## ZnPt6Cr (P4/mmm)
ML-DFT (r2SCAN) results
predicted energy gap: 0.0 eV

## Sr3Ca4Cd4Sb4Te5 (R-3m)
ML-r2SCAN+rVV10 results
predicted energy gap: 0.9 eV